Machine-learning estimates, not calculations

| Compound | Space group | Case | Functional | Remark | Result |
|---|---|---|---|---|---|
| 3C-SiC | F-43m | Cl on C's site next to Cl on C's site | estimated HSE06 | shallow levels aren't counted | (4+/3+) transition level above the valence band 1.08 eV |
| alpha-quartz SiO2 | P3221, no. 154 | chromium–copper complex (Cr_i–Cu_i) | estimated HSE06 | shallow levels aren't counted | (3+/2+) triple donor level above the valence band 1.59 eV |
| monoclinic HfO2 | - | phosphorus–yttrium complex (P_O–Y_Hf) | estimated HSE06 | shallow levels aren't counted | (2+/+) double donor level above the valence band 2.63 eV |
| α-Al2O3 | - | zinc–chlorine complex (Zn_Al–Cl_i) | estimated HSE06 | shallow levels aren't counted | (-/2-) double acceptor level above the valence band 4.93 eV |
| monoclinic ZrO2 | P21/c, no. 14 | lanthanum–chromium complex (La_Zr–Cr_i) | estimated HSE06 | shallow levels aren't counted | (3+/2+) triple donor level above the valence band 0.34 eV |
| wurtzite GaN | - | fluorine–titanium complex (F_N–Ti_Ga) | surrogate HSE06 | shallow levels aren't counted | (3+/2+) triple donor level above the valence band 1.46 eV |